Surrogate-model predictions

Calculations on a complex of interstitial chromium and interstitial chromium (Crᵢ–Crᵢ) in monoclinic hafnium zirconate in #7 (alloy with ordered site occupancy) with ML-predicted HSE yield a binding energy (positive if they attract) (Cr_i(+3) + Cr_i(+3) → Cr_i–Cr_i(+6)) of -1.04 eV.